Within ML-r2SCAN+rVV10, orthorhombic Y20MgSc4Bi9Sb6 (space group Cmmm, orthorhombic) is found to have a shear modulus of elasticity of 38.4 GPa. the Al0.5625In0.4375As/Ga0.5625Al0.4375Sb heterojunction on a (001) GaAs substrate was studied in ML-HSE06+SOC (remark: this method failed a lab check), where its CBM of Al0.4375Ga0.5625Sb relative to In0.4375Al0.5625As equals -0.10 eV. the La0.5Bi0.5Sc0.5In0.5O3/PbTiO3 heterojunction on a (001) KTa0.25Sb0.75O3 substrate was studied in an ML model of a dielectric-dependent hybrid+SOC (remark: this method failed a lab check), where its VBM of La0.5Bi0.5Sc0.5In0.5O3 relative to PbTiO3 equals -0.19 eV. Within ML-r2SCAN meta-GGA, Pt2Ge on 3C-SiC(001) is found to have an interfacial energy γ of 0.36 J/m^2. Within ML-r2SCAN meta-GGA, a (101)-oriented surface of orthorhombic YAu (space group Cmcm, orthorhombic) is found to have a work function of 3.41 eV. niobium-zirconium-selenium glass (28 at.% Nb, 25 at.% Zr and 47 at.% Se) was studied in ML-r2SCAN+rVV10 (remark: a learned potential made the glass), where its E equals 81 GPa. Within ML-r2SCAN+rVV10 with HSE06 band edges, NbIr(100) (P4/mmm) deposited on Ag4SiO4(101) (P42/n) (remark: this method failed a lab check) is found to have a Schottky barrier to the conduction band of 0.38 eV. B26.2Si6.7Al3.9Mg2.3O60.9 glass was studied in ML-r2SCAN meta-GGA (remark: a learned potential made the glass), where its static dielectric constant equals 4.05.